ML-r²SCAN+D3 predicts that monoclinic As2Se (#5) has a bulk elastic modulus of 18.3 GPa. ML-r2SCAN gives orthorhombic IrNi5AlZr7 (#65) a bulk elastic modulus of 146 GPa.